Calculated results with some random noise added

compound & space group & case & method & remark & result \\
\hline
ordered Hf$_{0.5}$Zr$_{0.5}$O$_2$ & Pc, no. 7 & V$_{Hf}$-H$_{i}$ pair, an ordered alloy & approximate HSE06 & the host may rearrange around v_Hf–H_i(+2); a lower state of v_Hf–H_i(+2) may be missing; v_Hf(0) can rearrange into a lower defect; the host may rearrange around v_Hf(0); v_Hf can rearrange into a lower defect & E$_{bind}$ (> 0 is attractive) for V$_{Hf}^{0}$ + H$_{i}^{+}$ + h⁺ → (V$_{Hf}$-H$_{i}$)$^{2+}$ 1.83 eV \\
baddeleyite-type HfO$_2$ & - & S$_{O}$-O$_{i}$ pair & approximate HSE06 & S_O–O_i(+2) has rearranged away from the named sites; S_O–O_i(0) has rearranged away from the named sites & (2+/0) CTL above the VBM 2.71 eV \\
monoclinic Ga$_2$O$_3$ & - & Be$_{Ga}$-N$_{O}$ pair & approximate HSE06 & Be_Ga–N_O(+4) has rearranged away from the named sites; Be_Ga–N_O(+4) may not be converged; the host may rearrange around Be_Ga–N_O(+3); the host may rearrange around Be_Ga–N_O(+4) & (4+/3+) CTL above the VBM 1.45 eV \\
diamond cubic Si & Fd-3m & Pt on Si's site next to Te on Si's site & approximate HSE06 & - & (2+/+) CTL above the VBM 0.2 eV \\
wurtzite AlN & - & Ca$_{Al}$-Hf$_{Al}$ pair & approximate HSE06 & - & (+/0) CTL above the VBM 1.09 eV \\
tetragonal GeO$_2$ & - & Ga$_{Ge}$-N$_{O}$ pair & approximate HSE06 & Ga_Ge–N_O(+4) may not be converged; Ga_Ge–N_O(+3) has rearranged away from the named sites & (4+/3+) CTL below the CBM 2.58 eV \\
diamond-cubic Ge & Fd-3m & C on Ge's site next to C on Ge's site & approximate HSE06 & - & (-/2-) CTL below the CBM 0.5 eV \\
zincite (ZnO) & - & Na$_{Zn}$-V$_{O}$ pair & approximate HSE06 & - & (+/-) CTL above the VBM 2.18 eV \\
cuprite Cu$_2$O & - & interstitial Na diffusion, q=+1 & approximate r2SCAN & - & migration barrier for 3D diffusion 0.22 eV \\